Rough figures, taken from calculations and perturbed at random

approximate HSE06 gives migration of the La interstitial in gallium(III) oxide in C2/m (β-phase, +3 charge state) (remark: r2SCAN's barrier changed by +0.32 eV from the smaller supercell to the larger, so it may not be converged in the cell's size; In r2SCAN a form with the displaced host atom further from the guest, or the host further rearranged, lies up to 0.8 eV below the lowest compact form; The r2SCAN search in 90 sites also met a path whose top is at only about 1.1 eV) an E_m along [0 1 0] of 1.94 eV.